These calculated values have been blurred a little, so none is exact

A F–Ga defect pair (F_O–Ga_Al) in α-Al₂O₃ was studied in approximate HSE (remark: some electrons of Ga_Al(-2) may be the host's own), where its binding energy (positive if they attract) (Fermi level at the conduction band's bottom) equals 0.75 eV.